Estimated by a model fitted to DFT

Task: estimate the ML-r2SCAN+rVV10 result for C2/c LaNbO4(010) on a Pna21 CdP2(110) substrate.
Answer: work of separation (WoS) 0.65 J/m²

Q: What does ML-r2SCAN+rVV10 give for P-3m1 CaZn2As2(0001) on a Fm-3m BaTe(100) substrate?
A: The work of separation (WoS) is 0.63 J/m².

Task: estimate the ML-r2SCAN+rVV10 result for P4/mbm Ta3B2(100) on an Im-3m W(110) substrate.
Answer: work of separation (WoS) 5.54 J/m²

Task: estimate the ML-r2SCAN+rVV10 result for P21/c Co2Al9(001) on a F-43m YNiSb(110) substrate (remark: this method failed a lab check: work of separation).
Answer: work of separation (WoS) 2.33 J/m²

Task: estimate the ML-r2SCAN+rVV10 result for P63/mmc NiSb(10-10) on a Pm-3m TiRe(100) substrate.
Answer: work of separation (WoS) 3.17 J/m²

Task: estimate the ML-r2SCAN+rVV10 result for Pm-3m Fe4N(111) on a P63mc ZnO(10-10) substrate (remark: this method failed a lab check: work of separation).
Answer: work of separation (WoS) 2.11 J/m²

Task: estimate the ML-r2SCAN+rVV10 result for Y(0001) on NaCl(110) (rock salt structure) (remark: this method failed a lab check: a work of adhesion's change between two substrates).
Answer: interfacial cleavage energy 0.76 J/m²

Task: estimate the ML-r2SCAN+rVV10 result for Pm-3m HfIr3(110) on a R3m NiS(11-20) substrate.
Answer: work of separation (WoS) 3.07 J/m²